Estimates for ideal, clean interfaces

Calculations on KF (100) (Fm-3m) grown on SrS (100) (Fm-3m) with ML-estimated r²SCAN+rVV10 yield a W_sep of 0.37 J m⁻². With ML-estimated r²SCAN+rVV10, we obtain for P21/c NdPO4(001) on I4/mmm Ca4Bi2O(001) a W_sep of 0.85 J m⁻².